Machine-learning estimates:

Crystal & Space group & Theory & Hole density of states mass [m_e] \\
\hline
Ge12H14ClN3 & P-1 & ML-r2SCAN+rVV10 & 3.2 \\